Surrogate-model predictions

cubic YAg(100) with a tetragonal TiGa3(101) overlayer by ML-predicted r2SCAN+rVV10 → separation work 3.02 J m⁻²
cubic Fe(110) with a TiSi2(010) [Fddd] overlayer by ML-predicted r2SCAN+rVV10 → separation work 3.81 J m⁻²